1. melt-quenched amorphous gallium-phosphorus-selenium (9 at.% Ga, 35 at.% P and 56 at.% Se): ML-r²SCAN+rVV10 (remark: a learned potential made the glass) elastic modulus (E) 19.4 GPa